Estimated by a model fitted to DFT

At the surrogate HSE06 level, the Zn_Hf-V_O pair in HfZrO4 (space group Pc) (an ordered alloy) (remark: shallow levels aren't counted) shows a CBM-referenced depth of ε(+2/0) of 4.66 eV.
At the estimated HSE06 level, Se on O's site next to interstitial K in m-HfO2 (remark: shallow levels aren't counted) shows an energy of the +7/+5 transition below the conduction band bottom of 5.17 eV.
At the estimated HSE06 level, Fe on Ga's site next to Mn on Ga's site in wurtzite GaN (remark: shallow levels aren't counted) shows a transition level below conduction band (+1/0) of 2.28 eV.
At the ML-HSE06 level, Ge at a site normally held by Al adjacent to a single Mn interstitial in α-Al2O3 (remark: shallow levels aren't counted) shows a transition level below conduction band (+4/+3) of 6.94 eV.
According to surrogate HSE06, interstitial H and interstitial C side by side in CaF2 (space group Fm-3m) (remark: shallow levels aren't counted) has a distance of the +1/0 level below the conduction band of 4.39 eV.
At the ML-predicted HSE06 level, the Hf_Al-Mn_Al pair in wurtzite AlN (remark: shallow levels aren't counted) shows a transition level below conduction band (+1/0) of 3.85 eV.
According to ML-estimated HSE06, interstitial Co next to interstitial N in monoclinic ZrO2 (remark: shallow levels aren't counted) has a -1/-2 thermodynamic level below the CBM of 0.82 eV.
At the estimated HSE06 level, one S atom in place of a host C atom next to a single S atom replacing Si in 4H-SiC (remark: shallow levels aren't counted) shows a +4/+2 thermodynamic level below the CBM of 2.79 eV.
According to surrogate HSE06, the 1NN complex of Ga at a site normally held by Be with Fe at an interstitial site in wurtzite BeO (remark: shallow levels aren't counted) has a CBM-referenced depth of ε(-2/-3) of 0.75 eV.
At the ML-predicted HSE06 level, the As_Sr-In_Sr pair in tetragonal SrTiO3 (remark: shallow levels aren't counted) shows a -1/-3 transition level relative to the CBM (downward) of 0.02 eV.